ML-r²SCAN gives PtPd5 [C2] a worst-axis ρ_0λ of 9 ×10⁻¹⁶ Ω m².